Estimated by a model fitted to DFT

{"formula": "Fm-3m NdTe(100) on Fm-3m ZrO2(111)", "xc": "ML-estimated r2SCAN+rVV10", "remark": "this method failed a lab check: work of separation", "work of separation [J/m²]": 0.76}
{"formula": "Fm-3m HoTe(100) on P6/mmm ZrB2(10-11)", "xc": "ML-estimated r2SCAN+rVV10", "work of separation [J/m²]": 1.65}
{"formula": "orthorhombic Ti6Ge5 (010)/cubic YIr2 (100) interface", "xc": "ML-estimated r2SCAN+rVV10", "work of separation [J/m²]": 3.58}
{"formula": "orthorhombic potassium peroxide (110)/rhombohedral RbErS2 (10-11) interface", "xc": "ML-estimated r2SCAN+rVV10", "work of separation [J/m²]": 0.62}
{"formula": "Pb(111) on SiO2(111) (α-cristobalite structure)", "xc": "ML-estimated r2SCAN+rVV10", "remark": "this method failed a lab check: a work of adhesion's change between two substrates", "work of separation [J/m²]": 0.4}
{"formula": "rhombohedral KHoS2 (0001)/rhombohedral MgAl2Se4 (0001) interface", "xc": "ML-estimated r2SCAN+rVV10", "work of separation [J/m²]": 0.2}
{"formula": "face-centered cubic aluminum (111)/tetragonal lithium hydroxide (001) interface", "xc": "ML-estimated r2SCAN+rVV10", "remark": "this method failed a lab check: work of separation", "work of separation [J/m²]": 0.24}
{"formula": "P63mc MoN(10-10) on Pm-3m TiIr3(110)", "xc": "ML-estimated r2SCAN+rVV10", "work of separation [J/m²]": 4.63}
{"formula": "pyrochlore-type lanthanum zirconate (110)/orthorhombic thorium diselenide (101) interface", "xc": "ML-estimated r2SCAN+rVV10", "work of separation [J/m²]": 0.61}
{"formula": "cubic ytterbium (111)/monoclinic cobalt monogermanide (100) interface", "xc": "ML-estimated r2SCAN+rVV10", "work of separation [J/m²]": 2.54}
{"formula": "tetragonal tungsten disilicide (110)/cubic rubidium telluride (111) interface", "xc": "ML-estimated r2SCAN+rVV10", "remark": "this method failed a lab check: work of separation", "work of separation [J/m²]": 0.59}
{"formula": "hexagonal magnesium diboride (0001)/cubic ZrMo2 (111) interface", "xc": "ML-estimated r2SCAN+rVV10", "work of separation [J/m²]": 7.34}
{"formula": "hexagonal Pt2Si3 (0001)/orthorhombic BaPd (111) interface", "xc": "ML-estimated r2SCAN+rVV10", "work of separation [J/m²]": 1.99}
{"formula": "CuPd (110)/dimolybdenum nitride (101) stack", "xc": "ML-estimated r2SCAN+rVV10", "remark": "this method has passed no lab check, and failed one on pairs that react", "work of separation [J/m²]": 3.24}
{"formula": "P-6m2 ZrTe(11-20) on I4/mcm V5Si3(100)", "xc": "ML-estimated r2SCAN+rVV10", "work of separation [J/m²]": 2.65}
{"formula": "hexagonal Hf5Ge3 (0001)/trigonal tantalum hemicarbide (0001) interface", "xc": "ML-estimated r2SCAN+rVV10", "work of separation [J/m²]": 4.35}
{"formula": "orthorhombic Pd3B (110)/CaCu5-type ThIr5 (11-21) interface", "xc": "ML-estimated r2SCAN+rVV10", "work of separation [J/m²]": 4.09}
{"formula": "cubic rhodium silicide (100)/tetragonal niobium arsenide (101) interface", "xc": "ML-estimated r2SCAN+rVV10", "work of separation [J/m²]": 2.48}
{"formula": "B2 NdZn (110)/tetragonal CdZnTe2 (100) [zincblende (110)] interface", "xc": "ML-estimated r2SCAN+rVV10", "remark": "this method failed a lab check: work of separation", "work of separation [J/m²]": 1.43}
{"formula": "Pd(001) on NaTaO3(010) (orthorhombic perovskite structure)", "xc": "ML-estimated r2SCAN+rVV10", "remark": "this method failed a lab check: a work of adhesion's change between two substrates", "work of separation [J/m²]": 0.79}
{"formula": "hexagonal tantalum disilicide (0001)/hexagonal YGa2 (0001) interface", "xc": "ML-estimated r2SCAN+rVV10", "work of separation [J/m²]": 2.95}
{"formula": "tetragonal Ba2ZnN2 (110)/tetragonal silver indium sulfide (101) interface", "xc": "ML-estimated r2SCAN+rVV10", "work of separation [J/m²]": 1.41}
{"formula": "orthorhombic bismuth niobate (100)/trigonal germanium dioxide (10-10) interface", "xc": "ML-estimated r2SCAN+rVV10", "work of separation [J/m²]": 2.06}
{"formula": "Pm-3m HfRu(111) on I-42d CuGaS2(103)", "xc": "ML-estimated r2SCAN+rVV10", "remark": "this method failed a lab check: work of separation", "work of separation [J/m²]": 2.98}
{"formula": "C2/m CuAl(11-2) on Pm-3m SmRh(110)", "xc": "ML-estimated r2SCAN+rVV10", "work of separation [J/m²]": 2.8}
{"formula": "orthorhombic SrSn (001)/cubic SrMg (111) interface", "xc": "ML-estimated r2SCAN+rVV10", "work of separation [J/m²]": 1.19}
{"formula": "hexagonal CaAgP (0001)/rhombohedral MgAl2Se4 (0001) interface", "xc": "ML-estimated r2SCAN+rVV10", "work of separation [J/m²]": 0.36}
{"formula": "cubic Cu3Au (110)/cubic LaRu2 (100) interface", "xc": "ML-estimated r2SCAN+rVV10", "work of separation [J/m²]": 3.1}
{"formula": "Fm-3m Co2FeSi(110) on P42/mnm RuO2(100)", "xc": "ML-estimated r2SCAN+rVV10", "work of separation [J/m²]": 3.39}
{"formula": "cubic lanthanum monosulfide (100)/B3 beryllium telluride (110) interface", "xc": "ML-estimated r2SCAN+rVV10", "remark": "this method failed a lab check: work of separation", "work of separation [J/m²]": 0.63}
{"formula": "P63/mmc Hf(0001) on P-421c Pd4Se(001)", "xc": "ML-estimated r2SCAN+rVV10", "work of separation [J/m²]": 4.95}
{"formula": "MoSi2-type OsAl2 (001)/cubic zinc sulfide (110) interface", "xc": "ML-estimated r2SCAN+rVV10", "work of separation [J/m²]": 1.19}